{"formula": "orthorhombic Na2Mg4TiF14", "sg": "Pnnm", "xc": "ML-r2SCAN", "effective mass of electrons [m₀]": 39}
{"formula": "monoclinic Sr2AgBiO6", "sg": "C2/m", "xc": "ML-r2SCAN", "effective mass of electrons [m₀]": 2.2}
{"formula": "triclinic NiV2O6", "sg": "P1", "xc": "ML-r2SCAN+U", "effective mass of electrons [m₀]": 5}
{"formula": "triclinic Pd3(PO4)2", "sg": "P-1", "xc": "ML-r2SCAN", "effective mass of electrons [m₀]": 3}
{"formula": "rhombohedral Pb3Bi2Te6", "sg": "R-3m", "xc": "ML-r2SCAN+rVV10", "effective mass of electrons [m₀]": 0.24}
{"formula": "Tl2InVCl6", "sg": "P-3m1", "xc": "ML-r2SCAN+U+rVV10", "effective mass of electrons [m₀]": 5}
{"formula": "Ba4Ag4Si2Te9", "sg": "Pbam", "xc": "ML-r2SCAN+rVV10", "effective mass of electrons [m₀]": 0.4}
{"formula": "rhombohedral ZrTi8Si15O48", "sg": "R3m", "xc": "ML-r2SCAN", "effective mass of electrons [m₀]": 25}
{"formula": "tetragonal SnAgF4", "sg": "I41/a", "xc": "ML-r2SCAN", "effective mass of electrons [m₀]": 1.5}
{"formula": "triclinic C20H25VO5", "sg": "P1", "xc": "ML-r2SCAN+rVV10", "effective mass of electrons [m₀]": 24}
{"formula": "tetragonal Zn2GaAsN4", "sg": "I-42m", "xc": "ML-HSE06 with spin-orbit coupling where it matters, over all directions", "effective mass of electrons [m₀]": 0.22}
{"formula": "triclinic HfTiSnGePt2", "sg": "P-1", "xc": "ML-r2SCAN", "effective mass of electrons [m₀]": 1.3}